Q: What does ML-r2SCAN+U give for Na₉LaMo₆O₂₄ (P2₁/c)?
A: The m_h* is 26.0 m_e.

Task: estimate the ML-DFT-r2SCAN result for SmY₃S₂O₄ (C2/m).
Answer: m_h* 1.04 m_e

Q: What does ML-DFT-HSE06 give for amorphous Si-Sc-O-N (cation ratio Si:Sc = 88:12, N/(N+O) = 0.22) (remark: a learned potential made the glass)?
A: The predicted bandgap energy with band tails included is 4.54 eV.

Task: estimate the ML-r2SCAN+rVV10 result for CsZn₂ScS₄ (Ccc2).
Answer: bulk modulus B_0 39.0 GPa

Q: What does ML-r2SCAN+rVV10 give for LiErCl₄ (P2/c)?
A: The formation energy per atom is -2.49 eV per atom.

Q: What does ML-HSE06 with spin–orbit coupling give for GaAs/In0.1875Al0.1875Ga0.625As on InAs0.25P0.75(110) (remark: this method failed a lab check)?
A: The CBM of In₀.₁₈₇₅Al₀.₁₈₇₅Ga₀.₆₂₅As relative to GaAs is 0.14 eV.

Q: What does ML-DFT-r2SCAN give for amorphous SiO₂/HfO₂ with a mixed-oxide dipole layer (75% Ga, 25% Ba) (remark: a learned potential made the glass; this method failed a lab check; the HfO2 is largely crystalline)?
A: The change in threshold voltage is -0.409 V.

Task: estimate the ML-DFT-HSE06 result for La₂BiVO₆ (I4/m).
Answer: predicted electronic band gap 2.49 eV